{"formula": "Ti2Pt9Ni", "sg": "I422", "xc": "ML-r2SCAN", "interband ε2 at 2 eV": 38}